Estimates, from a fitted model

# ML-estimated bulk modulus K [gigapascals]; ML-estimated polycrystalline shear modulus [gigapascals]; ML-estimated formation enthalpy [eV/atom]; ML-estimated Debye characteristic temperature [K]
Pb0.92Ba0.08FeO2Cl = 57 22.7 -1.52 236
TlOH = 16.1 7.7 -0.77 137
Ho2Zr2O7 = 169 92 -3.84 516
Ca3Cd4Sb4N6O32 = 55 20.8 -1.17 307
AuGa1.8Al0.2 = 101 22.1 -0.23 203
ScB66 = 206 180 -0.14 1307
B7WYb3 = 180 112 -0.54 448
tetragonal CeRu2P2 (#139) = 115 82 -1.08 353